# Values estimated by a neural network for possibly hypothetical materials

With ML-HSE06 + SOC, we obtain for the interface of In0.1875Al0.6875Ga0.125N with ZnO grown on GaN(0001) (remark: this method failed a lab check) a CBO (ZnO − In0.1875Al0.6875Ga0.125N) of -0.6 eV. With ML-HSE06 + SOC, we obtain for the interface of In0.6875Ga0.3125As0.5625Sb0.4375 with InSb grown on GaSb(110) (remark: this method failed a lab check) a CBO (InSb − In0.6875Ga0.3125As0.5625Sb0.4375) of 0.5 eV. With ML-HSE06 + SOC, we obtain for AlAs0.25Sb0.75/Al0.9375Ga0.0625As0.5Sb0.5 on InAs(001) (remark: this method failed a lab check) a CBO (Al0.9375Ga0.0625As0.5Sb0.5 − AlAs0.25Sb0.75) of -0.2 eV. Calculations on the interface of InxAl1−xAs (x = 0.375) with AlxGa1−xSb (x = 0.5) grown on AlSb(110) with ML-HSE06 + SOC (remark: this method failed a lab check) yield a CBO (Al0.5Ga0.5Sb − In0.375Al0.625As) of 0.8 eV. Calculations on In0.25Al0.75P0.1875Sb0.8125/GaAs0.3125Sb0.6875 on GaSb(110) with ML-HSE06 + SOC (remark: this method failed a lab check) yield a CBO (GaAs0.3125Sb0.6875 − In0.25Al0.75P0.1875Sb0.8125) of -0.8 eV. Calculations on MgSe0.9375Te0.0625/InAs0.25P0.75 on InP(001) with ML-HSE06 + SOC (remark: this method failed a lab check) yield a CBO (InAs0.25P0.75 − MgSe0.9375Te0.0625) of -0.9 eV. Calculations on the interface of InxAl1−xSb (x = 0.0625) with In0.9375Al0.0625P0.625Sb0.375 grown on GaAs(001) with ML-HSE06 + SOC (remark: this method failed a lab check) yield a CBO (In0.9375Al0.0625P0.625Sb0.375 − In0.0625Al0.9375Sb) of -0.2 eV. With ML-HSE06 + SOC, we obtain for the interface of GaN with InxAl1−xN (x = 0.0625) grown on ZnO(0001) (remark: this method failed a lab check) a CBO (In0.0625Al0.9375N − GaN) of 1.0 eV. Calculations on the interface of InxGa1−xP (x = 0.75) with Si1−xGex (x = 0.625) grown on Si0.5Ge0.5(001) with ML-HSE06 + SOC (remark: this method failed a lab check) yield a CBO (Si0.375Ge0.625 − In0.75Ga0.25P) of 0.0 eV. With ML-HSE06 + SOC, we obtain for Zn0.0625Cd0.9375Te/Cd0.8125Mg0.1875Te on In0.8125Al0.1875Sb(001) (remark: this method failed a lab check) a CBO (Cd0.8125Mg0.1875Te − Zn0.0625Cd0.9375Te) of 0.1 eV. With ML-HSE06 + SOC, we obtain for In0.25Ga0.75N/Al0.9375Ga0.0625N on AlN(0001) (remark: this method failed a lab check) a CBO (Al0.9375Ga0.0625N − In0.25Ga0.75N) of 1.7 eV. With ML-HSE06 + SOC, we obtain for the interface of ZnSe with InP1−xSbx (x = 0.25) grown on MgS0.1875Se0.8125(110) (remark: this method failed a lab check) a CBO (InP0.75Sb0.25 − ZnSe) of -0.1 eV. Calculations on GaP/In0.25Al0.375Ga0.375P on GaAs(001) with ML-HSE06 + SOC (remark: this method failed a lab check) yield a CBO (In0.25Al0.375Ga0.375P − GaP) of 0.1 eV. Calculations on the interface of Al0.125Ga0.875As0.125P0.875 with Al0.0625Ga0.9375As0.9375P0.0625 grown on GaAs(001) with ML-HSE06 + SOC (remark: this method failed a lab check) yield a CBO (Al0.0625Ga0.9375As0.9375P0.0625 − Al0.125Ga0.875As0.125P0.875) of 0.0 eV. With ML-HSE06 + SOC, we obtain for In0.3125Ga0.6875As/GaAs0.75Sb0.25 on Zn0.875Cd0.125Se(001) (remark: this method failed a lab check) a CBO (GaAs0.75Sb0.25 − In0.3125Ga0.6875As) of 0.3 eV. With ML-HSE06 + SOC, we obtain for the interface of In0.5Al0.4375Ga0.0625As with In0.1875Al0.8125As0.8125Sb0.1875 grown on CdS0.625Se0.375(110) (remark: this method failed a lab check) a CBO (In0.1875Al0.8125As0.8125Sb0.1875 − In0.5Al0.4375Ga0.0625As) of 0.5 eV.